Machine-learning estimates, not calculations

[ML-predicted DFT-HSE06] monoclinic HfO2 [P21/c], Be on Hf's site next to Si on Hf's site (remark: shallow levels aren't counted): (3−/2−) charge transition level above the VBM = 5.18 eV